Compound, Space group, System, Theory, Remark, Result
"ferroelectric orthorhombic ZrO₂(100)/wurtz-stannite AgCd₂GaS₄(110) stack, fit 2", -, -, ML-r²SCAN+rVV10 with HSE06 band edges, -, valence-band offset (ZrO₂ minus AgCd₂GaS₄) -2.09 eV
rhombohedral Y₂SbAlO₆, R3̄, -, ML-DFT-HSE06, -, estimated band gap 3.43 eV
Si₀.₃₁₂₅Ge₀.₆₈₇₅/Hg₀.₅₆₂₅Mg₀.₄₃₇₅S heterojunction (substrate: Si₀.₇₅Ge₀.₂₅(001)), -, -, ML-HSE06+SOC, this method failed a lab check, conduction-band offset (Hg₀.₅₆₂₅Mg₀.₄₃₇₅S minus Si₀.₃₁₂₅Ge₀.₆₈₇₅) -0.66 eV
tetragonal La₂Ag₂O₂TeSe, P4mm, "Sr-for-Ag substitution, at the chemical potential limit most favorable to the defect", ML-r²SCAN with HSE06 band edges, further charges may be stable, ΔH_f (E_F = E_VBM + E_g/2) 2.42 eV